Estimated by a model fitted to DFT

compound, symmetry, case, functional, result
tetragonal germania, -, H-Cu pair (H(i)–Cu(Ge)), ML-HSE06, binding energy (positive if they attract) (Fermi level at the valence band's top) 0.5 eV
4H-silicon carbide, -, Cr-Sc pair (Cr(i)–Sc(Si)), estimated HSE06, binding energy (positive if they attract) (Sc_Si(-1) + Cr_i(+1) → Sc_Si–Cr_i(0)) 1.1 eV
ZnO (zinc(II) oxide), -, Li-Y pair (Li(i)–Y(Zn)), ML-predicted HSE06, binding energy (positive if they attract) (Y_Zn(+1) + Li_i(+1) → Y_Zn–Li_i(+2)) -0.39 eV
m-zirconium dioxide, -, Cr-C pair (Cr(i)–C(i)), ML-predicted HSE06, binding energy (positive if they attract) (C_i(-2) + Cr_i(0) → C_i–Cr_i(-2)) 1.12 eV
bixbyite In2O3, Ia-3, Mo on In's site next to Y on In's site, surrogate HSE06, binding energy (positive if they attract) (Mo_In(+1) + Y_In(0) → Mo_In–Y_In(+1)) 0.05 eV
zinc-blende SiGe, F-43m, "As on Ge's site next to O on Si's site, an ordered alloy", surrogate HSE06, binding energy (positive if they attract) (As_Ge(+1) + O_Si(-1) → As_Ge–O_Si(0)) 1.26 eV
alpha-quartz silicon dioxide, P3_221, vacancy-Sn pair (Vac(Si)–Sn(Si)), surrogate HSE06, binding energy (positive if they attract) (Fermi level at the valence band's top) 2.55 eV
beta-silicon nitride, P6_3/m, Zr-Lu pair (Zr(Si)–Lu(Si)), ML-estimated HSE06, binding energy (positive if they attract) (Fermi level at the conduction band's bottom) -0.94 eV
monoclinic hafnia, P2_1/c, O-Y pair (O(i)–Y(Hf)), surrogate HSE06, binding energy (positive if they attract) (Y_Hf(0) + O_i(+2) → Y_Hf–O_i(+2)) 0.72 eV
diamond cubic Si, Fd-3m, O on Si's site next to S on Si's site, ML-HSE06, binding energy (positive if they attract) (O_Si(+1) + S_Si(+1) → O_Si–S_Si(+2)) 2.55 eV
anatase (titania), -, Ni-Sb pair (Ni(i)–Sb(Ti)), ML-predicted HSE06, binding energy (positive if they attract) (Sb_Ti(+1) + Ni_i(+2) → Sb_Ti–Ni_i(+3)) -0.24 eV
wurtzite GaN, P63mc, Ca on Ga's site next to Y on Ga's site, ML-HSE06, binding energy (positive if they attract) (Ca_Ga(-1) + Y_Ga(0) → Ca_Ga–Y_Ga(-1)) -0.07 eV
zircon-type hafnium orthosilicate, -, P-Cu pair (P(Si)–Cu(Si)), ML-estimated HSE06, binding energy (positive if they attract) (Cu_Si(0) + P_Si(+1) → Cu_Si–P_Si(+1)) 0.25 eV
wurtzite beryllia, P6_3mc, Li-Sb pair (Li(i)–Sb(Be)), estimated HSE06, binding energy (positive if they attract) (Fermi level at the conduction band's bottom) 1.48 eV
tetragonal STO, -, Zn-Cl pair (Zn(Sr)–Cl(O)), ML-predicted HSE06, binding energy (positive if they attract) (Cl_O(+1) + Zn_Sr(0) → Cl_O–Zn_Sr(+1)) 0.52 eV
GaAs (gallium(III) arsenide), -, Li-As pair (Li(Ga)–As(Ga)), ML-estimated HSE06, binding energy (positive if they attract) (As_Ga(+2) + Li_Ga(-2) → As_Ga–Li_Ga(0)) 1.25 eV